According to an ML model of a dielectric-dependent hybrid with spin–orbit coupling, the LaAl₀.₅Y₀.₅O₃/LaSc₀.₂₅Y₀.₇₅O₃ heterojunction, strained to Ba₀.₅Sr₀.₅Sn₀.₂₅Ti₀.₇₅O₃ (001) (remark: this method failed a lab check) has a ΔEv (LaAl₀.₅Y₀.₅O₃ relative to LaSc₀.₂₅Y₀.₇₅O₃) of 0.0 eV.
According to an ML model of a dielectric-dependent hybrid with spin–orbit coupling, the SrGeO₃/KTa₀.₅Nb₀.₅O₃ heterojunction, strained to KSbO₃ (001) (remark: this method failed a lab check) has a ΔEv (SrGeO₃ relative to KTa₀.₅Nb₀.₅O₃) of 0.3 eV.
According to an ML model of a dielectric-dependent hybrid with spin–orbit coupling, the PbSnO₃/NaSbO₃ heterojunction, strained to SrTiO₃ (001) (remark: this method failed a lab check) has a ΔEv (PbSnO₃ relative to NaSbO₃) of 1.4 eV.
According to an ML model of a dielectric-dependent hybrid with spin–orbit coupling, β-Al1.5In0.5O3/β-Al0.5Ga1.5O3 on β-Al0.5Ga1.5O3(010) (remark: this method failed a lab check) has a ΔEv (β-Al₁.₅In₀.₅O₃ relative to β-Al₀.₅Ga₁.₅O₃) of -0.3 eV.